Machine-learning estimates for known or invented materials (not first-principles results)

With ML-HSE06 + SOC, we obtain for the In<sub>x</sub>Ga<sub>1−x</sub>As (x = 0.1875)/In<sub>x</sub>Al<sub>1−x</sub>P (x = 0.5) heterojunction, strained to GaAs<sub>0.875</sub>P<sub>0.125</sub> (001) (remark: this method failed a lab check) a band offset VBM(In<sub>0.1875</sub>Ga<sub>0.8125</sub>As) − VBM(In<sub>0.5</sub>Al<sub>0.5</sub>P) of 0.9 eV.
With ML-HSE06 + SOC, we obtain for the In<sub>0.25</sub>Ga<sub>0.75</sub>As<sub>0.125</sub>Sb<sub>0.875</sub>/In<sub>0.8125</sub>Ga<sub>0.1875</sub>As<sub>0.375</sub>P<sub>0.625</sub> heterojunction, strained to InP (001) (remark: this method failed a lab check) a band offset VBM(In<sub>0.25</sub>Ga<sub>0.75</sub>As<sub>0.125</sub>Sb<sub>0.875</sub>) − VBM(In<sub>0.8125</sub>Ga<sub>0.1875</sub>As<sub>0.375</sub>P<sub>0.625</sub>) of 1.1 eV.
With ML-HSE06 + SOC, we obtain for In0.0625Ga0.9375Sb/In0.5Ga0.5Sb on InAs(001) (remark: this method failed a lab check) a band offset VBM(In<sub>0.0625</sub>Ga<sub>0.9375</sub>Sb) − VBM(In<sub>0.5</sub>Ga<sub>0.5</sub>Sb) of -0.1 eV.
Calculations on the Al<sub>0.1875</sub>Ga<sub>0.8125</sub>As<sub>0.5</sub>P<sub>0.5</sub>/GaAs heterojunction, strained to GaAs (001) with ML-HSE06 + SOC (remark: this method failed a lab check) yield a band offset VBM(Al<sub>0.1875</sub>Ga<sub>0.8125</sub>As<sub>0.5</sub>P<sub>0.5</sub>) − VBM(GaAs) of -0.3 eV.